At the ML-HSE level, AsK3S2Se2 [P4_1] shows a refractive index of 1.97.